Estimates for ideal, clean interfaces

At the surrogate r²SCAN+rVV10 level, DyH2(110) on cubic GaN(110) (remark: this method failed a lab check: work of separation) shows an ideal work of separation (W_sep) of 1.91 J/m2.

According to surrogate r²SCAN+rVV10, LaCd(111) on trigonal SiO2(10-10) (remark: this method failed a lab check: work of separation) has an ideal work of separation (W_sep) of 3.24 J/m2.

At the surrogate r²SCAN+rVV10 level, NiGe(001) on PtCoO2(11-20) shows an ideal work of separation (W_sep) of 2.57 J/m2.

At the surrogate r²SCAN+rVV10 level, Fm-3m Pb(100) on I-43m Pd16S7(110) shows an ideal work of separation (W_sep) of 2.09 J/m2.

According to surrogate r²SCAN+rVV10, HoMg(100) on Au(100) has an ideal work of separation (W_sep) of 3.44 J/m2.

According to surrogate r²SCAN+rVV10, Pnma SrHfO3(001) on P42/mnm SnO2(100) has an ideal work of separation (W_sep) of 2.43 J/m2.

At the surrogate r²SCAN+rVV10 level, SrSe(100) on Mg3Sb2(10-11) shows an ideal work of separation (W_sep) of 0.69 J/m2.

According to surrogate r²SCAN+rVV10, TlAgTe(100) on InNbO4(010) has an ideal work of separation (W_sep) of 0.46 J/m2.

At the surrogate r²SCAN+rVV10 level, Pnma Pt2Ge3(100) on P-3m1 Zr5Te6(10-10) shows an ideal work of separation (W_sep) of 1.86 J/m2.

According to surrogate r²SCAN+rVV10, TmAu(110) on CaI2(0001) (remark: this method failed a lab check: work of separation) has an ideal work of separation (W_sep) of 0.44 J/m2.

At the surrogate r²SCAN+rVV10 level, Al(100) on TaSb2(20-1) shows an ideal work of separation (W_sep) of 1.47 J/m2.

According to surrogate r²SCAN+rVV10, CaAg(001) on Cs2O(10-14) (remark: this method failed a lab check: work of separation) has an ideal work of separation (W_sep) of 0.94 J/m2.